trigonal Ba7 N24 Re8 (P-3m1), point defect V_N[0], nitrogen chemical potential at its upper limit; ML-DFT (r2SCAN); defect formation energy: 0.06 eV
SrAu2P2 (P6/m), neutral Sr vacancy, Sr-rich; ML-DFT (LDA); defect formation energy: 3.93 eV
Li2TeS3 (P21/c), neutral S vacancy, S-rich; ML-DFT (r2SCAN); defect formation energy: 0.76 eV
cubic Au1 Co3 (Pm-3m), point defect V_Co[0], cobalt chemical potential at its upper limit; ML-DFT (r2SCAN); defect formation energy: 0.97 eV
trigonal As2 Ca9 Se6 (P-31m), point defect V_Se[0], selenium chemical potential at its upper limit; ML-DFT (r2SCAN); defect formation energy: 4.98 eV
monoclinic Ge3 Ni2 O8 (C2/m), point defect V_Ni[0], nickel chemical potential at its upper limit; ML-DFT (r2SCAN); defect formation energy: 4.92 eV
tetragonal Pt11 Sr1 (I41/amd), point defect V_Sr[0], strontium chemical potential at its upper limit; ML-DFT (r2SCAN); defect formation energy: 4.89 eV
trigonal Hf2 Rh4 Zr3 (P-3m1), point defect V_Rh[0], rhodium chemical potential at its upper limit; ML-DFT (r2SCAN); defect formation energy: 2.14 eV
BaSrSnO4 (P2/c), neutral Sr vacancy, Sr-rich; ML-DFT (r2SCAN); defect formation energy: 9.11 eV
Cs2PdPt2S4 (Fmmm), neutral Pt vacancy, Pt-rich; ML-r2SCAN+rVV10; defect formation energy: 2.01 eV
Y2Os3Al (P4/mmm), neutral Al vacancy, Al-rich; ML-DFT (r2SCAN); defect formation energy: 3.03 eV
monoclinic Ag1 Bi1 Ca1 Te3 (P21/m), point defect V_Bi[0], bismuth chemical potential at its upper limit; ML-r2SCAN+rVV10; defect formation energy: 1.74 eV